# Estimates from a network trained on simulations for known or invented materials (not first-principles results)

We ran ML-DFT (r2SCAN) on a (001)-oriented NaO8PdS2 surface (No. 12) and found that its surface energy per unit area is 0.3 J m-2.
When I4/mmm WSi2(001) covered by Pbam Ti9Se2(010) is calculated with ML-r²SCAN+rVV10 (remark: this method failed a lab check), the work of separation per unit area is 3.0 J m-2.
We ran ML-DFT (r2SCAN) on a TiN contact to CdTe(110) and found that its interfacial energy γ is 1.6 J m-2.
We ran ML-HSE06+SOC on In0.625Ga0.375As/In0.8125Al0.1875As0.6875Sb0.3125 on In0.125Al0.875Sb(110) (remark: this method failed a lab check) and found that its VBO (first layer − the second layer) is 0.0 eV.
When I4/mmm KAgO(211) covered by P42/m PdS(101) is calculated with ML-r²SCAN+rVV10 (remark: this method failed a lab check), the work of separation per unit area is 0.8 J m-2.
We ran ML-DFT (r2SCAN) on CNNaO (No. 8) and found that its mean κ_lat at 300 K with no phonon–isotope scattering (r2SCAN phonon BTE) is 1.9 W/m·K.
When Co2F12NiTl6 (No. 81) is calculated with ML-r²SCAN+U and HSE06, the static dielectric constant κ is 21.
When glassy Zr25.5Ga12.6O45.8N16.1 is calculated with ML-r²SCAN with HSE06's shift (remark: a learned potential made the glass; this method failed a lab check), the predicted Tauc-plot optical bandgap is 3.6 eV.
When P-3m1 Sm2O2Se(01-11) on P42/nmc HfO2(001), fit 3 is calculated with ML-r²SCAN+rVV10 with HSE06 band edges (remark: 4f levels left out), the VBO (film − the substrate) is 3.0 eV.
When a (02-3)-oriented Cu2ErGa2 surface (No. 2) is calculated with ML-DFT (r2SCAN), the electron work function is 4.1 eV.
When 1L BiOI/Pd(100) is calculated with ML-r²SCAN+rVV10 with HSE06 band edges (remark: this method failed a lab check), the Schottky barrier Φn is -0.2 eV.
We ran ML-r²SCAN+rVV10 on 1L HfSe2/Pd(111) and found that its unrelaxed W_sep is 1.2 J m-2.